Estimates, from a fitted model

compound | ML-estimated lattice constant c [ångströms]
Al0.25Co0.75F3 [R-3c], 14.7
Nd₃Mn₀.₀₇₅Mg₀.₄₂₅SiO₇ [#173], 6.3
SmCu4Sn8 [I4/mmm], 11.6
CsLi₂GaSb₂ [#139], 11.0
Nb₅Cd₃ [#140], 7.5
Zr₀.₉₂₁₅Sn₀.₀₄₈₅Se₂ [#164], 7.0
KIrI₆ [#148], 17.8
Cs₄RuCl₆O₁₂ [#148], 12.7